Neural-network predictions for materials that may not exist (not first-principles results).

According to ML-r²SCAN, ZnRuO3F in P-1 has a bulk modulus of 123 GPa.